Estimated by a model fitted to DFT

When a TaN(10-10) [P-62m]/monoclinic Pd<sub>7</sub>Se<sub>2</sub>(001) stack is calculated with ML-predicted r2SCAN+rVV10, the work of separation is 3.56 J/m2.
We ran ML-predicted r2SCAN+rVV10 on a fcc Co(111)/rhombohedral MgPSe<sub>3</sub>(0001) stack (remark: this method failed a lab check: work of separation) and found that its work of separation is 1.42 J/m2.
We ran ML-predicted r2SCAN+rVV10 on a hexagonal Hf<sub>3</sub>Al<sub>3</sub>C<sub>5</sub>(0001)/MAX-phase Ti<sub>2</sub>AlN(10-10) stack and found that its work of separation is 1.65 J/m2.
We ran ML-predicted r2SCAN+rVV10 on a tetragonal Zr<sub>2</sub>Ni(110)/cubic YZn(100) stack and found that its work of separation is 3.07 J/m2.